# Neural-network predictions for real and hypothetical materials

At the ML-r2SCAN level, Cs2MgWO2(PO4)2 in P41212 shows a VB1–VB2 splitting of 0.000 eV. According to ML-r²SCAN + spin-orbit coupling, B3O3Br3 in P21/c has an energy separation of the spin-split conduction bands of 0.0 meV. According to ML-r²SCAN+rVV10, Ti3InN (111) grown on TaB (001) has a V_CPD of 0.95 eV. According to ML-r²SCAN+rVV10, PtGe2 (010) grown on Sr (10-10) has a shortest interfacial contact distance of 2.92 Å.